Machine-learning estimates for materials that may not exist (not first-principles results):

We ran ML-r2SCAN on bismuth magnesium selenide (Bi<sub>4</sub>MgSe<sub>7</sub>) [#164] and found that its r²SCAN bandgap excluding SOC is 0.82 eV.
When ThPdSn intermetallic [#216] is calculated with ML-r2SCAN, the r²SCAN bandgap excluding SOC is 0.48 eV.
We ran ML-r2SCAN on strontium metaniobate (SrNb<sub>2</sub>O<sub>6</sub>) [#193] and found that its r²SCAN bandgap excluding SOC is 4.17 eV.
When nickel thallium fluoride (NiTlF<sub>3</sub>) [#2] is calculated with ML-r2SCAN, the r²SCAN bandgap excluding SOC is 3.41 eV.
When cesium silver iodide (CsAgI<sub>2</sub>) [#63] is calculated with ML-r2SCAN, the r²SCAN bandgap excluding SOC is 2.82 eV.
When VSb3(PO4)6 [R3] is calculated with ML-r2SCAN, the r²SCAN bandgap excluding SOC is 1.23 eV.
When thallium copper tin oxide (Tl<sub>2</sub>Cu<sub>2</sub>SnO<sub>4</sub>) [#72] is calculated with ML-r2SCAN, the r²SCAN bandgap excluding SOC is 0.69 eV.
We ran ML-r2SCAN on Be<sub>3</sub>P<sub>4</sub>Sb<sub>2</sub> [#119] and found that its r²SCAN bandgap excluding SOC is 0.26 eV.
When LiO<sub>4</sub>RbSb<sub>2</sub> [#119] is calculated with ML-r2SCAN, the r²SCAN bandgap excluding SOC is 2.26 eV.
We ran ML-r2SCAN on lithium indium oxide (Li<sub>3</sub>InO<sub>3</sub>) [#2] and found that its r²SCAN bandgap excluding SOC is 3.15 eV.
We ran ML-r2SCAN on potassium lanthanum oxide (KLaO<sub>2</sub>) [#15] and found that its r²SCAN bandgap excluding SOC is 4.21 eV.
When I<sub>4</sub>InNaO<sub>12</sub> [#2] is calculated with ML-r2SCAN, the r²SCAN bandgap excluding SOC is 3.81 eV.
When CaS<sub>3</sub>Si [#12] is calculated with ML-r2SCAN, the r²SCAN bandgap excluding SOC is 2.95 eV.
When zinc indium chromium selenide (ZnInCrSe<sub>4</sub>) [#74] is calculated with ML-r2SCAN, the r²SCAN bandgap excluding SOC is 1.11 eV.
When Sr2EuP4 [Fdd2, orthorhombic] is calculated with ML-r2SCAN, the r²SCAN bandgap excluding SOC is 0.43 eV.
We ran ML-r2SCAN on CF<sub>2</sub>Na<sub>6</sub>O<sub>3</sub> [#60] and found that its r²SCAN bandgap excluding SOC is 3.42 eV.